Estimates, from a fitted model

# ML-estimated band gap [electron volts]; ML-estimated Debye θ [K]; ML-estimated volume per atom [Å³ per atom]; ML-estimated enthalpy of formation [eV/atom]; ML-estimated highest optical phonon frequency [cm⁻¹]
La2Sr3TeO9: 4.07 401 15.29 -2.99 690
Mn0.5Co0.5CO3: 3.96 516 9.92 -1.65 1446
Cl0.4I1.6O6Zn: 4.19 232 15.22 -0.59 930
GaFe2YO6: 1.99 543 11.14 -2.42 712
BaGdAsO: 1.25 249 24.5 -2.40 398
Ga2CuB4O9.6Te0.4: 3.15 640 9.33 -2.31 1287
Ag5In3Te5Cl4: 1.71 129 29.0 -0.54 249
Ni3Co10O17: 1.32 466 9.42 -1.34 662
Co5Te4Cl2O12 (C2/c): 3.09 291 15.16 -1.21 766
SrGdCuO3: 3.42 321 16.13 -2.76 646
Co0.8Al0.2SiO3: 3.89 620 10.98 -2.59 1078
FeTeAsSe2: 0.61 195 23.5 -0.24 290
SnRhTa (F-43m): 1.38 309 19.18 -0.51 217
Na2ZnF4: 7.68 383 12.51 -2.88 509
Ni2Sr3H2Se2O4: 1.67 294 15.01 -1.85 1526
NaSr2Br2Cl3: 6.58 208 28.6 -2.54 219
Sr0.04In32Ir5.96S21: 1.47 223 22.8 -0.57 311
Sr2CuTe3: 1.14 192 31.2 -1.28 169
SrHg2As1.8P0.2: 0.28 180 25.4 -0.46 227
GeAsS (Pnna): 1.92 227 23.9 -0.29 394
NaAl0.94Ag0.06SiO4: 5.38 516 13.42 -3.05 1072
Se2Li0.95Na0.05Pr: 2.40 243 24.4 -1.90 255
Lu8Sb2S15: 1.94 248 22.8 -1.81 347
AuAsO3 (Pca21): 2.39 201 15.14 -0.83 879